Output of a DFT surrogate for known or invented materials:

We ran ML-r2SCAN+rVV10 on TlErS2 (Ama2) and found that its K<sub>0</sub> is 51 GPa.

We ran ML-DFT-r2SCAN on KNaZnY2O5 (P3m1) and found that its K<sub>0</sub> is 97 GPa.

We ran ML-DFT-PBEsol on Al<sub>3</sub>Au<sub>2</sub>K (P6/mmm, hexagonal) and found that its K<sub>0</sub> is 73 GPa.

When Ir<sub>3</sub>VY<sub>2</sub> (Immm, orthorhombic) is calculated with ML-DFT-r2SCAN, the K<sub>0</sub> is 172 GPa.